# Approximate values from a learned model

[ML-DFT-r2SCAN] KCd(BO₂)₃ (R3): maximum harvesting FOM (e_31,f)²/(ε_0ε_r) = 2.31 GPa
[ML-r2SCAN+rVV10 and r2SCAN] Sr₁₀Ga₄Fe₂O₁₃ (P1): maximum harvesting FOM (e_31,f)²/(ε_0ε_r) = 1.21 GPa
[ML-r2SCAN and HSE06] SrVS₃ (Cc): maximum harvesting FOM (e_31,f)²/(ε_0ε_r) = 1.82 GPa
[ML-DFT-r2SCAN] Na3VO3Se (R3c): maximum harvesting FOM (e_31,f)²/(ε_0ε_r) = 0.11 GPa
[ML-DFT-r2SCAN] Ca₄Al₆O₁₂Se (I4̄3m): maximum harvesting FOM (e_31,f)²/(ε_0ε_r) = 6.14 GPa
[ML-DFT-r2SCAN] Sr₂Al₂SiO₇ (P2₁): maximum harvesting FOM (e_31,f)²/(ε_0ε_r) = 1.00 GPa
[ML-r2SCAN+rVV10 and r2SCAN] MgGa₂Te₄ (I4̄): maximum harvesting FOM (e_31,f)²/(ε_0ε_r) = 0.10 GPa
[ML-r2SCAN+rVV10 and r2SCAN] MgScFeGePS₃ (R3m): maximum harvesting FOM (e_31,f)²/(ε_0ε_r) = 0.93 GPa
[ML-DFT-r2SCAN] ScGa₂N₃ (Cmc2₁): maximum harvesting FOM (e_31,f)²/(ε_0ε_r) = 11.78 GPa
[ML-DFT-r2SCAN] Cu₂CdSiO₄ (P321): maximum harvesting FOM (e_31,f)²/(ε_0ε_r) = 3.99 GPa
[ML-r2SCAN+rVV10 and r2SCAN] Ag3In2GaS6 (C2): maximum harvesting FOM (e_31,f)²/(ε_0ε_r) = 2.20 GPa
[ML-r2SCAN+rVV10 and r2SCAN] SrCaCdSb₂ (Cmc2₁): maximum harvesting FOM (e_31,f)²/(ε_0ε_r) = 2.48 GPa
[ML-DFT-r2SCAN] Mn₃Al₄Zn₃Se₁₂ (Cmm2): maximum harvesting FOM (e_31,f)²/(ε_0ε_r) = 0.14 GPa
[ML-r2SCAN+rVV10 and r2SCAN] Mg5TeSe3S (P1): maximum harvesting FOM (e_31,f)²/(ε_0ε_r) = 1.41 GPa
[ML-DFT-r2SCAN] BaSiTeO6 (P312): maximum harvesting FOM (e_31,f)²/(ε_0ε_r) = 1.75 GPa
[ML-DFT-r2SCAN] BYF (BaY₂F₈) (I222): maximum harvesting FOM (e_31,f)²/(ε_0ε_r) = 2.34 GPa
[ML-r2SCAN+U and HSE06] ScCrWO6 (Pna21): maximum harvesting FOM (e_31,f)²/(ε_0ε_r) = 1.98 GPa
[ML-DFT-r2SCAN] BaB₅O₇F₃ (Cmc2₁): maximum harvesting FOM (e_31,f)²/(ε_0ε_r) = 0.98 GPa
[ML-r2SCAN+rVV10 and r2SCAN] BaCdOTe (P6₃mc): maximum harvesting FOM (e_31,f)²/(ε_0ε_r) = 1.50 GPa
[ML-r2SCAN and PBEsol+U] ZnGaV₃Se₈ (R3m): maximum harvesting FOM (e_31,f)²/(ε_0ε_r) = 0.24 GPa
[ML-r2SCAN+rVV10 and r2SCAN] ZnInAlTeS₃ (P1): maximum harvesting FOM (e_31,f)²/(ε_0ε_r) = 0.93 GPa
[ML-DFT-r2SCAN] Lu₄C₃ (I4̄3d): maximum harvesting FOM (e_31,f)²/(ε_0ε_r) = 14.71 GPa
[ML-DFT-r2SCAN] La₄C₃ (I4̄3d): maximum harvesting FOM (e_31,f)²/(ε_0ε_r) = 13.04 GPa
[ML-r2SCAN+U and HSE06] CuAsO₄ (I4₁md): maximum harvesting FOM (e_31,f)²/(ε_0ε_r) = 1.56 GPa